Predictions of a model fitted to DFT for materials that may not exist (not simulated directly):

When Mg(0001) on LiNbO₃(112̄0) is calculated with ML-r2SCAN+rVV10 with HSE06 band edges, the n-type Schottky barrier is 0.47 eV.
We ran ML-DFT (r2SCAN) on the TiSb₂/GaAs(110) interface and found that its interface energy per unit area is 0.91 J/m².
When KNa₂Np₃C₃O₁₅ [P2₁, monoclinic] is calculated with ML-hybrid DFT (HSE06), the estimated Eg is 3.40 eV.
We ran ML-RPBE on CaYb₃Bi₄(100) [Pm3̄m, cubic] and found that its ΔE_O (RPBE) is -0.39 eV.
When Cu₂KMoO₆ [Fmm2, orthorhombic] is calculated with ML-hybrid DFT (HSE06), the estimated Eg is 1.56 eV.
We ran ML-DFT (r2SCAN) on a neutral vacant Ge site (Va_Ge) in BaGe₂O₅ (barium digermanate) [C2/c, monoclinic] (Ge-rich) and found that its formation energy E_f is 8.27 eV.
We ran ML-r2SCAN+rVV10 on a-Ta₂₆.₉K₄O₆₉.₁ (remark: a learned potential made the glass) and found that its formation energy relative to the pure elements is -3.00 eV atom⁻¹.
When the Hg impurity in Rh at T = 700 K is calculated with ML-DFT (r2SCAN), the grain boundary segregation free energy is -0.70 eV.
We ran ML-DFT (r2SCAN) on K2RuOF4 [Pbam] (remark: without LO-TO splitting) and found that its highest phonon wavenumber at q = 0 (without LO–TO splitting) is 828 cm^-1.
When BiInSe₃ [Pnma, orthorhombic] is calculated with ML-DFT (r2SCAN), the ε(0) is 31.3.
We ran ML-HSE06+SOC on the AlSb/ZnₓCd₁₋ₓSe (x = 0.0625) heterojunction, coherently strained to (001)-oriented GaSb (remark: this method failed a lab check) and found that its Ev(AlSb) - Ev(Zn₀.₀₆₂₅Cd₀.₉₃₇₅Se) is 1.15 eV.
We ran ML-r2SCAN+rVV10 on double-layer Zr₅P₂Te₄ (remark: this method failed a lab check) and found that its work of adhesion is 0.381 J/m².
We ran ML-hybrid DFT (HSE06) on interstitial Sr in SrSc2S4 [Pnma] (remark: further charges may be stable) and found that its (+1/0) donor level above the valence band is 2.36 eV.
When I4/mmm Ca2ZnN2(001) on P63/mmc MoSe2(0001) is calculated with ML-r2SCAN+rVV10 (remark: this method failed a lab check), the interfacial work of separation is 0.61 J/m².
When NaCuS₂(110) [I4̄2d, tetragonal] is calculated with ML-DFT (r2SCAN), the vacuum work function is 4.95 eV.
We ran ML-r2SCAN+rVV10 on C₂₆H₂₂CuN₈O₁₂ [P1̄, triclinic] and found that its mh* is 22.3 m_e.